Estimated by a model fitted to DFT

With surrogate r2SCAN+rVV10, we obtain for the Pt$_{2}$Si(112) [I4/mmm]/NiB(010) [Cmcm] interface a work of separation of 2.7 J/m².
Calculations on the VIr$_{3}$(110) [Pm$\bar{3}$m]/YTaO$_{4}$(010) [P2/c] interface with surrogate r2SCAN+rVV10 (remark: this method failed a lab check: work of separation) yield a work of separation of 1.4 J/m².